Machine-learning estimates, not calculations

- diamond-cubic carbon, interstitial vanadium diffusion, q=-1: ML-HSE migration barrier 2.79 eV
- rutile titanium(IV) oxide, interstitial Lu (Lu_i) diffusion, q=+3: surrogate HSE migration barrier 1.6 eV
- ZnO in P63mc, Mo migration by the interstitial mechanism, wurtzite, charge 0: ML-HSE migration barrier 1.26 eV
- 3C-carborundum, Nb–vacancy pair moving on the Si sublattice, q=+1: estimated HSE migration barrier 6.5 eV
- fcc platinum, Cl–vacancy pair moving on the Pt sublattice: ML-r²SCAN migration barrier 0.79 eV
- tetragonal zirconium(IV) oxide, interstitial Be (Be_i) diffusion, q=+2: ML-r²SCAN migration barrier 1.13 eV
- zinc blende ZnS, Ta–vacancy pair moving on the Zn sublattice, q=+1: ML-predicted HSE migration barrier 1.84 eV
- zinc blende cadmium(II) telluride, interstitial Au (Au_i) diffusion, q=+1: ML-estimated r²SCAN migration barrier 0.49 eV